Machine-learning estimates, not calculations

ML-HSE06 run on monoclinic InGaZnO₄ (space group No. 10), In-site Ti neighboring In-site Ti, atomically ordered alloy finished: E_bind (Fermi energy at mid-gap, energy released on pairing) = -0.19 eV
surrogate HSE06 run on 2H-AlN, Al-site Ga neighboring Al-site Nb finished: E_bind (neutral pair from neutral constituents, energy released on pairing) = 0.03 eV
ML-predicted HSE06 run on wurtzite BeO, Be-site Hf neighboring the Cu interstitial finished: E_bind (Hf_Be (q = 0) + Cuᵢ (q = -1) ⇌ (Hf_Be-Cuᵢ) (q = -1), energy released on pairing) = 2.26 eV
ML-estimated HSE06 run on tetragonal HfSiO₄ (space group No. 141), Hf-site C neighboring a vacant O site finished: E_bind (C_Hf (q = -4) + Va_O (q = 0) ⇌ (C_Hf-Va_O) (q = -4), energy released on pairing) = 1.73 eV
ML-HSE06 run on α-Al2O3 (space group R-3c), Ca on Al's site next to Zn on Al's site finished: E_bind (Ca_Al (q = +1) + Zn_Al (q = 0) ⇌ (Ca_Al-Zn_Al) (q = +1), energy released on pairing) = 0.61 eV
ML-estimated HSE06 run on tetragonal rutile SnO₂, Sn-site Ti neighboring Sn-site Zn finished: E_bind (Fermi energy at the valence band edge, energy released on pairing) = 0.41 eV
ML-estimated HSE06 run on HfZrO4 (space group Pc), Fe on Zr's site next to In on Zr's site, an ordered alloy finished: E_bind (neutral pair from neutral constituents, energy released on pairing) = 0.51 eV
ML-estimated HSE06 run on alpha-quartz SiO₂ (space group No. 154), Si-site As neighboring the Na interstitial finished: E_bind (As_Si (q = -1) + Naᵢ (q = -1) ⇌ (As_Si-Naᵢ) (q = -2), energy released on pairing) = 0.82 eV
ML-predicted HSE06 run on 4H-SiC (space group P63mc), In on C's site next to Sb on C's site finished: E_bind (In_C (q = -1) + Sb_C (q = +1) ⇌ (In_C-Sb_C) (q = 0), energy released on pairing) = 0.29 eV
surrogate HSE06 run on cubic Cu₂O (space group No. 224), Cu-site Ga neighboring Cu-site P finished: E_bind (Ga_Cu (q = 0) + P_Cu (q = 0) ⇌ (Ga_Cu-P_Cu) (q = 0), energy released on pairing) = 0.3 eV
surrogate HSE06 run on diamond cubic Si, F interstitial neighboring the K interstitial finished: E_bind (Fᵢ (q = -1) + Kᵢ (q = +1) ⇌ (Fᵢ-Kᵢ) (q = 0), energy released on pairing) = 0.86 eV
surrogate HSE06 run on tungstenite (WS₂) (space group No. 194), W-site Mn neighboring W-site Mo finished: E_bind (neutral pair from neutral constituents, energy released on pairing) = -0.1 eV
ML-predicted HSE06 run on zinc-blende InP, In-site Ga neighboring P-site S finished: E_bind (Fermi energy at the valence band edge, energy released on pairing) = -0.03 eV
ML-HSE06 run on wurtzite ZnO, Zn-site In neighboring the Co interstitial finished: E_bind (Fermi energy at the conduction band edge, energy released on pairing) = -0.61 eV
estimated HSE06 run on monoclinic HfO2 (space group P21/c), Zr on Hf's site next to interstitial H finished: E_bind (neutral pair from neutral constituents, energy released on pairing) = 0.21 eV
ML-estimated HSE06 run on bixbyite In₂O₃, In-site W neighboring the Cu interstitial finished: E_bind (W_In (q = +3) + Cuᵢ (q = +2) ⇌ (W_In-Cuᵢ) (q = +5), energy released on pairing) = -1.88 eV